Properties predicted by machine learning for known or invented materials (not simulated directly).

When Na7NpO6 (R3) is calculated with ML-r2SCAN, the me* is 16 m_0.

We ran ML-r2SCAN on the amorphous ZrO2–crystalline NbTaN2 interface (remark: a learned potential made the glass; this method failed a lab check) and found that its EWF is 3.9 eV.